Estimates from a network trained on simulations for known or invented materials (not first-principles results)

* Ba8Sr4W4Se3O21(001) slab (P2_1): ML-r2SCAN ionization potential (IP) 3.14 eV
* amorphous Zr69Sn24Bi7 oxide: ML-r2SCAN (remark: a learned potential made the glass) static dielectric constant 21.1
* Ru2IrPd (Pmmm): ML-r2SCAN ΔH_f 0.08 eV per atom
* Pt3Sn (111)/ML WSi2N4: ML-r2SCAN+rVV10 W_ad (unrelaxed) 0.48 J/m²
* Na2CuAs (Cmcm), As vacancy, in the growth that favours it most: ML-r2SCAN with HSE06 band edges (remark: further charges may be stable) formation energy for E_F in the middle of the band gap 1.43 eV
* AgAsSe2 (P4mm), neutral selenium vacancy defect, Se-rich: ML-r2SCAN formation energy 0.96 eV
* β-Al1.25Ga0.75O3/β-Al0.5In0.5GaO3 on β-Ga2O3(010): an ML model of a dielectric-dependent hybrid + spin-orbit coupling (remark: this method failed a lab check) valence-band offset (β-Al1.25Ga0.75O3 minus β-Al0.5In0.5GaO3) -0.27 eV
* β-Ga2O3 (-201) with a LaIr2 overlayer: ML-r2SCAN interface energy -1.30 J/m²
* Hf4RuCu (P4/mmm): ML-r2SCAN shear modulus μ 71 GPa
* ordered Ba1.2Sr0.8CdO2 (R-3): ML-r2SCAN estimated band gap 0.00 eV
* amorphous Zr62Ga33Sc5 oxide: ML-r2SCAN (remark: a learned potential made the glass) static dielectric constant 19.5
* spinel MgSc2S4 (100) on a tetragonal HgCdTe2 (001) [zincblende (100)] substrate: ML-r2SCAN+rVV10 (remark: this method failed a lab check) ideal work of separation 0.39 J/m²
* Mn16SiAs15(100) slab (I-43m): ML-RPBE Cl adsorption energy (RPBE) -0.91 eV
* Ni3ScO6 (R-3): ML-r2SCAN valence-band hole effective mass 3.7 m₀
* UFe4As12 (Im-3): ML-r2SCAN plasma frequency 0.80 eV
* ordered Mg0.25Zn0.75Se (I-42m): ML-r2SCAN, quasi-harmonic to first order mean linear thermal expansion coefficient at room temperature from r2SCAN 7.3 ppm/°C